Surrogate-model predictions

Formula; Space group; Case; Functional; Remark; Transition level above valence band (-1/-2) [eV]
4H-SiC; #186; scandium atom occupying a silicon lattice site complexed with a hydrogen atom occupying a carbon lattice site; estimated HSE06; shallow levels aren't counted; 1.98